Approximate values from a learned model for known or invented materials (not simulated directly):

At the ML-r²SCAN level, CdO₄RhSc (space group Imma, no. 74) (T = 300 K) shows a lattice thermal conductivity of a polycrystal with 100 nm grains of 7.8 W m⁻¹ K⁻¹.
According to ML-r²SCAN, Ca2(SO3)(SO4) (space group Cm) (at 300 K) has a lattice thermal conductivity of a polycrystal with 100 nm grains of 1.76 W m⁻¹ K⁻¹.
At the ML-r2SCAN+rVV10 level, Be5SrSe6 (space group Pmc21) (at 300 K) shows a lattice thermal conductivity of a polycrystal with 100 nm grains of 3.83 W m⁻¹ K⁻¹.
At the ML-r2SCAN+rVV10 level, AsNdPRb₂S₇ (space group P3m1, no. 156) (T = 300 K) shows a lattice thermal conductivity of a polycrystal with 100 nm grains of 0.427 W m⁻¹ K⁻¹.
At the ML-r2SCAN+rVV10 level, B₂Mg₃Se₆ (space group R3, no. 146) (T = 300 K) shows a lattice thermal conductivity of a polycrystal with 100 nm grains of 1.71 W m⁻¹ K⁻¹.
According to ML-r²SCAN, In4C2SeS (space group I-4) (at 300 K) has a lattice thermal conductivity of a polycrystal with 100 nm grains of 5.7 W m⁻¹ K⁻¹.
At the ML-r²SCAN level, Gd₂O₅Ti (space group C2/c, no. 15) (T = 300 K) shows a lattice thermal conductivity of a polycrystal with 100 nm grains of 1.99 W m⁻¹ K⁻¹.
At the ML-r²SCAN level, Cl₄STl₂ (space group C2/c, no. 15) (T = 300 K) shows a lattice thermal conductivity of a polycrystal with 100 nm grains of 0.364 W m⁻¹ K⁻¹.
At the ML-r²SCAN level, BiCa₃Cl₃O₃ (space group Pnma, no. 62) (T = 300 K) shows a lattice thermal conductivity of a polycrystal with 100 nm grains of 0.72 W m⁻¹ K⁻¹.
According to ML-r²SCAN, Ba₃CdO₄ (space group P3m1, no. 156) (T = 300 K) has a lattice thermal conductivity of a polycrystal with 100 nm grains of 1.73 W m⁻¹ K⁻¹.
According to ML-r2SCAN+rVV10, CdS₄Zn₃ (space group P3m1, no. 156) (T = 300 K) has a lattice thermal conductivity of a polycrystal with 100 nm grains of 5.9 W m⁻¹ K⁻¹.
At the ML-r²SCAN level, BaSr3F8 (space group Pm-3m) (at 300 K) shows a lattice thermal conductivity of a polycrystal with 100 nm grains of 3.72 W m⁻¹ K⁻¹.